Predictions of a model fitted to DFT for possibly hypothetical materials (not first-principles results):

Rh2AlIrO6 (P21/m), (100) surface; ML-r2SCAN; IP: 4.6 eV
Fd-3m CoCr2O4(100) on C2/m Ga2O3(100); ML-r²SCAN+rVV10 (remark: this method failed a lab check); work of separation (WoS): 1.2 J/m²
Ru(0001) on BaWO4(101) (scheelite structure); ML-r²SCAN+rVV10 with HSE06 band edges; Ec − EF at the interface: 2.2 eV
Mg2Y on InP(001); ML-r²SCAN with HSE06 band edges (remark: this method failed a lab check); Ec − EF at the interface: 0.0 eV
chromium tantalate (CrTaO4) (I41md); ML-HSE06; estimated band gap: 3.9 eV
Ni4Zn2Y2Ge (P21); ML-r2SCAN; estimated band gap: 0.0 eV
MgTeO4 (P2/c); ML-r2SCAN; κL (avg., isotopically pure, 300 K, r2SCAN-BTE): 13 W/m·K
AsTeO3Cl (Pnma); ML-HSE06; high-frequency dielectric constant: 3.7